Surrogate-model predictions

According to ML-estimated r2SCAN+rVV10, cubic Bi<sub>2</sub>Sn<sub>2</sub>O<sub>7</sub>(110) with a tetragonal CuGaS<sub>2</sub>(110) overlayer has a work of separation of 0.7 J/m².

At the ML-estimated r2SCAN+rVV10 level, tetragonal Ag<sub>2</sub>BaGeS<sub>4</sub>(100) with an InSe(0001) [P6<sub>3</sub>/mmc] overlayer shows a work of separation of 0.2 J/m².

At the ML-estimated r2SCAN+rVV10 level, tetragonal ZnGeP<sub>2</sub>(110) with a rhombohedral CuRhO<sub>2</sub>(01-12) overlayer shows a work of separation of 1.4 J/m².

According to ML-estimated r2SCAN+rVV10, orthorhombic PdGe(101) with a tetragonal Nb<sub>5</sub>Se<sub>4</sub>(110) overlayer has a work of separation of 1.4 J/m².

At the ML-estimated r2SCAN+rVV10 level, rhombohedral Bi(01-12) with a Cu3Au-type NbIr<sub>3</sub>(111) overlayer shows a work of separation of 2.6 J/m².

At the ML-estimated r2SCAN+rVV10 level, trigonal SrSb<sub>2</sub>O<sub>6</sub>(11-20) with a hexagonal Ta<sub>3</sub>AlC<sub>2</sub>(0001) overlayer (remark: this method failed a lab check: work of separation) shows a work of separation of 4.3 J/m².

According to ML-estimated r2SCAN+rVV10, hexagonal Sc<sub>5</sub>Si<sub>3</sub>(0001) with a CsCl-type HoRh(111) overlayer has a work of separation of 3.6 J/m².

According to ML-estimated r2SCAN+rVV10, tetragonal MnF<sub>2</sub>(100) with an α-Al(111) overlayer (remark: this method failed a lab check: work of separation) has a work of separation of 0.8 J/m².

According to ML-estimated r2SCAN+rVV10, cubic BaF<sub>2</sub>(111) with a cubic HfN(100) overlayer (remark: this method failed a lab check: work of separation) has a work of separation of 1 J/m².

According to ML-estimated r2SCAN+rVV10, cubic BP(110) with an anti-K2NiF4-type Ca<sub>4</sub>Bi<sub>2</sub>O(001) overlayer has a work of separation of 0.9 J/m².

At the ML-estimated r2SCAN+rVV10 level, I41/amd Mo2N(101) on P-4m2 HgCdTe2(100) [zincblende (110)] (remark: this method failed a lab check: work of separation) shows a work of separation of 2.2 J/m².

At the ML-estimated r2SCAN+rVV10 level, cubic NbN(100) with a rutile-type IrO<sub>2</sub>(110) overlayer shows a work of separation of 3.7 J/m².

According to ML-estimated r2SCAN+rVV10, rhombohedral PdCoO<sub>2</sub>(0001) with a bct Pa(110) overlayer has a work of separation of 6.1 J/m².

At the ML-estimated r2SCAN+rVV10 level, cubic SrSe(100) with a cubic NbN(100) overlayer (remark: this method failed a lab check: work of separation) shows a work of separation of 0.7 J/m².

According to ML-estimated r2SCAN+rVV10, cubic CaTe(100) with a monoclinic TiO(20-1) overlayer (remark: this method failed a lab check: work of separation) has a work of separation of 0.7 J/m².

According to ML-estimated r2SCAN+rVV10, tetragonal PtS(100) with a cubic ThO<sub>2</sub>(111) overlayer has a work of separation of 1.1 J/m².

According to ML-estimated r2SCAN+rVV10, Pnma PtSi(100) on P63mc PbI2(0001) (remark: this method failed a lab check: work of separation) has a work of separation of 0.3 J/m².

According to ML-estimated r2SCAN+rVV10, tetragonal RuIn<sub>3</sub>(101) with a B2 LiTl(100) overlayer (remark: this method failed a lab check: work of separation) has a work of separation of 1.5 J/m².

According to ML-estimated r2SCAN+rVV10, Pm-3m FeCo(110) on I-42d ZnSiAs2(101) (remark: this method failed a lab check: work of separation) has a work of separation of 2 J/m².

At the ML-estimated r2SCAN+rVV10 level, Fd-3m LaMg2(111) on Pmmn Ag3Sn(100) shows a work of separation of 2 J/m².

According to ML-estimated r2SCAN+rVV10, cubic CdSe(110) with a pyrochlore Gd<sub>2</sub>Sn<sub>2</sub>O<sub>7</sub>(110) overlayer has a work of separation of 0.5 J/m².

At the ML-estimated r2SCAN+rVV10 level, cubic ScS(100) with a tetragonal Mo<sub>2</sub>B(001) overlayer shows a work of separation of 2.3 J/m².

According to ML-estimated r2SCAN+rVV10, tetragonal Ta<sub>2</sub>Ni(110) with a rhombohedral HgIn(11-20) overlayer has a work of separation of 2.9 J/m².

According to ML-estimated r2SCAN+rVV10, tetragonal InBi(001) with a rhombohedral Zr<sub>3</sub>O(0001) overlayer has a work of separation of 2.1 J/m².